Surrogate-model predictions

{"compound": "LiGa(100) grown on AgInS₂(101)", "method": "ML-predicted r2SCAN+rVV10", "remark": "this method failed a lab check: work of separation", "work of separation [J/m²]": 1.44}
{"compound": "trigonal La₂O₃(0001) grown on KBr(100)", "method": "ML-predicted r2SCAN+rVV10", "work of separation [J/m²]": 0.33}
{"compound": "ZnF₂(101) grown on LiCoO₂(0001)", "method": "ML-predicted r2SCAN+rVV10", "work of separation [J/m²]": 0.99}
{"compound": "HoRh(100) grown on LiC(011)", "method": "ML-predicted r2SCAN+rVV10", "remark": "this method failed a lab check: work of separation", "work of separation [J/m²]": 1.68}
{"compound": "TaGe₂(0001) grown on K₂Te(111)", "method": "ML-predicted r2SCAN+rVV10", "remark": "this method failed a lab check: work of separation", "work of separation [J/m²]": 0.51}
{"compound": "Pn-3m SiC2N4(100) on Fm-3m LuN(100)", "method": "ML-predicted r2SCAN+rVV10", "work of separation [J/m²]": 0.97}
{"compound": "Fm-3m Ni(100) on Pnma SrY2O4(001)", "method": "ML-predicted r2SCAN+rVV10", "remark": "this method failed a lab check: work of separation", "work of separation [J/m²]": 1.59}
{"compound": "Pnma TiSi(210) on Cmcm BaPd(010)", "method": "ML-predicted r2SCAN+rVV10", "work of separation [J/m²]": 1.33}
{"compound": "cubic ZnS(100) grown on K₂Pt(110)", "method": "ML-predicted r2SCAN+rVV10", "work of separation [J/m²]": 0.86}
{"compound": "Ni₂Si(101) grown on BaMg₂As₂(0001)", "method": "ML-predicted r2SCAN+rVV10", "remark": "this method failed a lab check: work of separation", "work of separation [J/m²]": 1.63}
{"compound": "Pnma BaCl2(100) on Pnma SrCaGe(100)", "method": "ML-predicted r2SCAN+rVV10", "work of separation [J/m²]": 0.49}
{"compound": "P21/c CaTiSiO5(100) on I4/mmm Na2HgO2(001)", "method": "ML-predicted r2SCAN+rVV10", "work of separation [J/m²]": 0.5}
{"compound": "Rh(100) grown on LaCu₂(101̄1)", "method": "ML-predicted r2SCAN+rVV10", "work of separation [J/m²]": 3.97}
{"compound": "P63/mmc ZrNi3(0001) on Fm-3m Li3Sb(111)", "method": "ML-predicted r2SCAN+rVV10", "remark": "this method failed a lab check: work of separation", "work of separation [J/m²]": 1.6}
{"compound": "IrO₂(110) grown on TbAs(100)", "method": "ML-predicted r2SCAN+rVV10", "work of separation [J/m²]": 2.66}
{"compound": "P-6m2 TaN(11-20) on P4/nmm Ba2OTe(001)", "method": "ML-predicted r2SCAN+rVV10", "remark": "this method failed a lab check: work of separation", "work of separation [J/m²]": 1.49}
{"compound": "CaWO₄(001)/Cd(0001) interface", "method": "ML-predicted r2SCAN+rVV10", "remark": "this method failed a lab check: a work of adhesion's change between two substrates", "work of separation [J/m²]": 0.36}
{"compound": "Fm-3m Pt(100) on I4/mmm Pr2O2Te(103)", "method": "ML-predicted r2SCAN+rVV10", "remark": "this method failed a lab check: work of separation", "work of separation [J/m²]": 2.09}
{"compound": "BaTiF₆(112̄0) grown on BaO₂(110)", "method": "ML-predicted r2SCAN+rVV10", "work of separation [J/m²]": 0.44}
{"compound": "V₅Si₃(110) grown on FeAl₆(111)", "method": "ML-predicted r2SCAN+rVV10", "work of separation [J/m²]": 3.55}
{"compound": "ZnF₂(100)/Re(0001) interface", "method": "ML-predicted r2SCAN+rVV10", "remark": "this method has passed no lab check, and failed one on pairs that react", "work of separation [J/m²]": 0.78}
{"compound": "ZrB₂(112̄0) grown on Th(111)", "method": "ML-predicted r2SCAN+rVV10", "work of separation [J/m²]": 3.61}
{"compound": "I41/amd Sn(110) on Pm-3m Ti3AlN(110)", "method": "ML-predicted r2SCAN+rVV10", "work of separation [J/m²]": 3.48}
{"compound": "I-42m Cu2CdSiTe4(110) on P3121 Te(10-10)", "method": "ML-predicted r2SCAN+rVV10", "work of separation [J/m²]": 0.41}